Compound  Symmetry  Method  Volume [Å³ per atom]
triclinic Fe16SnSi15O48  P1  ML-r²SCAN+U  11.3
monoclinic Ag6Se2F  C2/m  ML-DFT-r2SCAN  19.0
hexagonal Sr2B  P63/mmc  ML-rev-vdW-DF2  35.4
orthorhombic Sn4WSeO10  Amm2  ML-r²SCAN+U+rVV10  13.2